Predictions of a model fitted to DFT for known or invented materials.

We ran ML-r2SCAN on N3V (P-1) and found that its unscreened plasma energy of free electrons is 1.41 eV.
When ZnRuSr (#189) is calculated with ML-r2SCAN, the unscreened plasma energy of free electrons is 3.15 eV.
When InLuNb2C (#123) is calculated with ML-r2SCAN, the unscreened plasma energy of free electrons is 2.60 eV.
We ran ML-r2SCAN on In4AuCa3 (#123) and found that its unscreened plasma energy of free electrons is 5.30 eV.
We ran ML-r2SCAN on YCa14Sr2Ba3 (#65) and found that its unscreened plasma energy of free electrons is 1.78 eV.
We ran ML-r2SCAN on Al2Sc6Sr4O3 (#123) and found that its unscreened plasma energy of free electrons is 1.91 eV.
When Ni2HgTeSe2 (#11) is calculated with ML-r2SCAN+rVV10, the unscreened plasma energy of free electrons is 2.63 eV.
We ran ML-r2SCAN on Ni2ThGe2 (#139) and found that its unscreened plasma energy of free electrons is 4.92 eV.
We ran ML-r2SCAN on AlLaPtPd (F-43m) and found that its unscreened plasma energy of free electrons is 4.89 eV.
We ran ML-r2SCAN on Ga4Zn4Sr3 (#71) and found that its unscreened plasma energy of free electrons is 4.59 eV.
When Pt4CoVSi2 (#166) is calculated with ML-r2SCAN, the unscreened plasma energy of free electrons is 3.50 eV.
We ran ML-r2SCAN on Ni6Sc3Ge2 (#229) and found that its unscreened plasma energy of free electrons is 1.91 eV.
When W2Ru6O (Fm-3m) is calculated with ML-r2SCAN, the unscreened plasma energy of free electrons is 4.87 eV.
We ran ML-r2SCAN on ZnAuCoV (#216) and found that its unscreened plasma energy of free electrons is 3.10 eV.
When Nb4C2SbP (#187) is calculated with ML-r2SCAN, the unscreened plasma energy of free electrons is 4.63 eV.
When Bi4InCu3Ba2 (#115) is calculated with ML-r2SCAN+rVV10, the unscreened plasma energy of free electrons is 4.22 eV.